Machine-learning estimates, not calculations

compound & symmetry & system & functional & remark & result \\
\hline
polar orthorhombic HfO2 & - & 1NN complex of substitutional Zr on the Hf site with B substituting for Hf & surrogate HSE06 & shallow levels aren't counted & ε(+2/+1) referenced to the valence band edge 0.54 eV \\
θ-Al2O3 & C2/m & P_O-K_i pair & ML-predicted HSE06 & - & binding energy (positive if they attract) (P_O(-1) + K_i(+1) → P_O–K_i(0)) 0.93 eV \\
Si & Fd-3m & interstitial yttrium diffusion, diamond-cubic, charge +3 & ML-HSE06 & - & activation energy for migration 1.86 eV \\
4H-SiC & - & complex of sulfur replacing a silicon atom and a tellurium atom occupying a silicon site & surrogate HSE06 & - & association energy for S_Si(+1) + Te_Si(+1) → S_Si–Te_Si(+2) 0.77 eV \\